formula & space group & functional & estimated energy gap [eV] \\
\hline
MgSc7NbW4 & P4/nmm & ML-r2SCAN & 0.00 \\
hexagonal intermetallic Ca$_{3}$Pd$_{15}$Bi$_{2}$ & P$\bar{6}$m2 & ML-r2SCAN & 0.00 \\